Estimated by a model fitted to DFT

3C-SiC, Co_C + V_C complex carrying total charge +2 by ML-estimated HSE06 => migration barrier 5.22 eV